Machine-learning estimates, not calculations

estimated HSE06 gives the Fe_Ti-Ta_Ti pair in rutile TiO2 (P42/mnm) (remark: shallow levels aren't counted) a transition level above valence band (+2/+1) of 0.6 eV.
surrogate HSE06 predicts that the Hf monovacancy with the Be_i defect as its nearest neighbour in m-HfO2 (remark: shallow levels aren't counted) has a thermodynamic charge transition level (+1/0) from the valence band of 1.32 eV.
surrogate HSE06 predicts that Be on the Ga sublattice and an extra H atom between lattice sites side by side in ZB GaAs (remark: shallow levels aren't counted) has a transition level above valence band (0/-2) of 1.34 eV.
ML-estimated HSE06 gives a nearest-neighbor pair of germanium substituting for boron and substitutional calcium on the boron sublattice in bulk hexagonal BN (remark: shallow levels aren't counted) a thermodynamic charge transition level (0/-1) from the valence band of 4.12 eV.
ML-predicted HSE06 predicts that a complex of As replacing a Si atom and Mg substituting for Si in diamond cubic Si (Fd-3m) (remark: shallow levels aren't counted) has an energy of the 0/-1 transition above the valence band top of 0.33 eV.
ML-estimated HSE06 gives the nearest-neighbour pair of Y occupying one Ga site and Te on the N sublattice in wurtzite GaN (remark: shallow levels aren't counted) an energy of the +2/+1 transition above the valence band top of 0.37 eV.
surrogate HSE06 gives the F_O-Fe_i pair in baddeleyite (ZrO2) (remark: shallow levels aren't counted) a thermodynamic charge transition level (0/-1) from the valence band of 4.89 eV.
surrogate HSE06 gives the 1NN complex of one Zn atom in place of a host Ga atom with Sr on the Ga sublattice in zinc-blende GaP (remark: shallow levels aren't counted) a ε(0/-1) referenced to the valence band edge of 0.35 eV.
ML-predicted HSE06 predicts that O on C's site next to Se on C's site in 4H-SiC (remark: shallow levels aren't counted) has a +1/0 level, VBM-referenced of 2.67 eV.
ML-estimated HSE06 gives a complex of gallium replacing an indium atom and a W_In substitution in zinc-blende InP (remark: shallow levels aren't counted) a E(+3/+2) − E_VBM of 0.39 eV.
surrogate HSE06 gives Ga on Zr's site next to In on Zr's site in Hf0.5Zr0.5O2 in hafnia's polar orthorhombic form, with Hf and Zr in alternate (001) planes (remark: shallow levels aren't counted) a 0/-2 charge-state transition energy above the VBM of 1.19 eV.
ML-predicted HSE06 predicts that the C-on-Cu substitution next to Ga on the Cu sublattice in cuprite (Cu2O) (remark: shallow levels aren't counted) has a ε(+2/+1) above the valence band maximum of 0.49 eV.